## Ba3YRhS6 (space group I-42m, #121)
ML-r2SCAN results
frequency of the highest polar LO mode: 337 cm⁻¹

## ordered GaSb0.75As0.25 (space group I-42m, #121)
ML-r2SCAN and r2SCAN+rVV10 results
frequency of the highest polar LO mode: 251 cm⁻¹